Be2N in Fm-3m; ML-r²SCAN; plasma energy ħω_p 6.67 eV
Li4SiS4 in Pnma; ML-r²SCAN (remark: without LO-TO splitting); top zone-centre optical mode 578 cm-1
K2HgSe2 in C2/m, at 300 K; ML-r²SCAN+rVV10; monoisotopic lattice thermal conductivity 0.94 W m⁻¹ K⁻¹
Mg2AlO2(BO3) in P2/m; ML-r²SCAN; predicted energy gap 5.34 eV
cadmium sulfide (0001)–IrSn interface; ML-r²SCAN with HSE06 band edges (remark: this method failed a lab check); n-type Schottky barrier height 0.26 eV
ScAg2Sn in Pmmn; ML-r²SCAN; elastic shear modulus 32.2 GPa
ML titanium trisulfide contacted by iron(110); ML-r²SCAN+rVV10 with HSE06 band edges (remark: this method failed a lab check); n-type Schottky barrier height 0.06 eV
CdTiAs2 in Pna21, point defect V_As; ML-DD-RSH-CAM (remark: further charges may be stable); ε(+/0) − E_v 0.84 eV